Surrogate-model predictions

R-3m KErTe2(10-11) on P-3m1 Mg3Sb2(0001); estimated r2SCAN+rVV10; work of separation: 0.53 J/m²
film of hexagonal CdS (11-20) on BaO2 (110); estimated r2SCAN+rVV10; work of separation: 0.45 J/m²